Estimated by a model fitted to DFT

fcc Co (111)/L12 HfIr₃ (100) stack; ML-estimated r2SCAN+rVV10; work of separation per unit area: 4.83 J/m^2
Im-3m Li(110) on Pm-3m HoHg(110); ML-estimated r2SCAN+rVV10; work of separation per unit area: 1.52 J/m^2
hexagonal WB₂ (0001)/hexagonal Sc₅Si₃ (0001) stack; ML-estimated r2SCAN+rVV10; work of separation per unit area: 4.15 J/m^2
α-MoB (001)/hexagonal WS₂ (0001) stack; ML-estimated r2SCAN+rVV10 (remark: this method failed a lab check: work of separation); work of separation per unit area: 0.56 J/m^2
tetragonal Ba₂Nb₅O₉ (001)/cubic FeNi₃ (111) stack; ML-estimated r2SCAN+rVV10; work of separation per unit area: 2 J/m^2
Ni (111)/NbB (010) (CrB type) interface; ML-estimated r2SCAN+rVV10 (remark: this method has passed no lab check, and failed one on pairs that react); interface separation energy: 4.66 J/m^2
Pt₃Sn (111)/Ta₂O₅ (100) (B-type pentoxide type) interface; ML-estimated r2SCAN+rVV10 (remark: this method failed a lab check: a work of adhesion's change between two substrates); interface separation energy: 0.92 J/m^2
P63mc AlN(11-20) on P21/m ZrS3(001); ML-estimated r2SCAN+rVV10; work of separation per unit area: 0.38 J/m^2
I-42d CdGeAs2(110) on P-3m1 BaMg2Bi2(0001); ML-estimated r2SCAN+rVV10; work of separation per unit area: 0.75 J/m^2
Tl (0001)/HfC (110) (rock salt type) interface; ML-estimated r2SCAN+rVV10 (remark: this method has passed no lab check, and failed one on pairs that react); interface separation energy: 1.97 J/m^2
hexagonal La (0001)/hcp Er (101̄1) stack; ML-estimated r2SCAN+rVV10; work of separation per unit area: 2 J/m^2
Pb(001) on IrO2(100) (rutile structure); ML-estimated r2SCAN+rVV10 (remark: this method has passed no lab check, and failed one on pairs that react); interface separation energy: 1.73 J/m^2